Machine-learning estimates, not calculations

Calculations on Li_Zn-Na_In in InGaZnO₄ (indium gallium zinc oxide) (No. 10) (modeled as an ordered alloy) with ML-estimated HSE (remark: shallow levels aren't counted) yield an ε(3-/2-) − E_v of 1.61 eV.

Calculations on Si_Hf-Cᵢ in HfO₂ (hafnium(IV) oxide) (No. 29) with ML-predicted HSE (remark: shallow levels aren't counted) yield an ε(2-/0) − E_v of 3.91 eV.

Calculations on I on O's site next to a vacancy of O in monoclinic ZrO2 (P21/c) with ML-HSE (remark: shallow levels aren't counted) yield an ε(2-/-) − E_v of 5.09 eV.

Calculations on Ga_B-V_N in c-boron nitride with ML-predicted HSE (remark: shallow levels aren't counted) yield an ε(2-/-) − E_v of 5.39 eV.

Calculations on Cu_Si-Zr_Si in α-quartz silicon(IV) oxide (No. 154) with surrogate HSE (remark: shallow levels aren't counted) yield an ε(0/+) − E_v of 0.26 eV.

Calculations on As on Al's site next to interstitial Cr in zinc-blende AlAs (F-43m) with estimated HSE (remark: shallow levels aren't counted) yield an ε(0/+) − E_v of 1.33 eV.

Calculations on Hf on Al's site next to Y on Al's site in alpha-Al2O3 (R-3c) with ML-predicted HSE (remark: shallow levels aren't counted) yield an ε(+/2+) − E_v of 0.12 eV.

Calculations on C_N-C_N in β-trisilicon tetranitride with ML-HSE (remark: shallow levels aren't counted) yield an ε(2-/-) − E_v of 3.02 eV.

With surrogate HSE, we obtain for Ag_Si-Al_Si in 4H-carborundum (remark: shallow levels aren't counted) an ε(-/0) − E_v of 0.58 eV.

With ML-predicted HSE, we obtain for Co_Si-Feᵢ in Si (elemental silicon) (remark: shallow levels aren't counted) an ε(0/+) − E_v of 0.6 eV.

Calculations on La_Mo-Nb_Mo in molybdenite (moly disulfide) (No. 194) with estimated HSE (remark: shallow levels aren't counted) yield an ε(-/0) − E_v of 0.44 eV.

Calculations on Mn_Ge-P_Ge in Ge (germanium) with surrogate HSE (remark: shallow levels aren't counted) yield an ε(0/+) − E_v of 0.19 eV.

With estimated HSE, we obtain for Ti_Ga-Ti_Ga in β-gallium sesquioxide (remark: shallow levels aren't counted) an ε(0/+) − E_v of 3.63 eV.

With surrogate HSE, we obtain for B_In-Fe_In in bixbyite diindium trioxide (No. 206) (remark: shallow levels aren't counted) an ε(-/0) − E_v of 2.47 eV.

Calculations on Ge on Ga's site next to interstitial Ga in wurtzite GaN (P63mc) with surrogate HSE (remark: shallow levels aren't counted) yield an ε(0/2+) − E_v of 2.9 eV.

Calculations on Cu_La-F_O in A-lanthanum sesquioxide with ML-predicted HSE (remark: shallow levels aren't counted) yield an ε(-/0) − E_v of 1.72 eV.